Machine-learning estimates, not calculations

| Crystal | Symmetry | System | Method | Result |
|---|---|---|---|---|
| quartz-type GeO2 | - | W in interstitial configuration, q = +1 | ML-estimated r2SCAN | hopping barrier for long-range diffusion 1.23 eV |
| YOF | R-3m | Au migration by the interstitial mechanism, rhombohedral, charge +3 | ML-predicted r2SCAN | activation energy for migration 2.03 eV |
| Y2O3 | Ia-3 | Na_int, q = +1, bixbyite | surrogate r2SCAN | migration enthalpy 1.43 eV |
| BAs | F-43m | vanadium migration by the interstitial mechanism, zinc-blende, charge +2 | ML-predicted HSE06 | migration barrier 2.08 eV |
| ZnSe | F-43m | interstitial Mo with charge +1, zinc-blende | surrogate r2SCAN | energy barrier for diffusion (excluding formation) 0.66 eV |
| BeO | - | P_O–V_O pair with charge -1, wurtzite | ML-predicted r2SCAN | long-range migration barrier 5.01 eV |
| hafnon, HfSiO4 | - | P(i)(+3) | ML-predicted HSE06 | migration barrier 1.77 eV |
| GaSb | F-43m | Si interstitial with charge +2, zinc-blende | ML-estimated HSE06 | diffusion barrier 0.95 eV |
| SiC | F-43m | P(i), q = +5, 3C | ML-r2SCAN | migration enthalpy 3.76 eV |
| TiO2 | - | Zn_Ti–V_Ti complex [-4], anatase | ML-predicted r2SCAN | migration barrier 2.25 eV |
| MgO | Fm-3m | Na_Mg with a neighbouring V_Mg [-3], rock-salt | ML-predicted r2SCAN | migration enthalpy 2.05 eV |
| MoS2 | - | Cl atom at an interstitial site, q = +1, bulk 2H | estimated r2SCAN | migration energy 0.75 eV |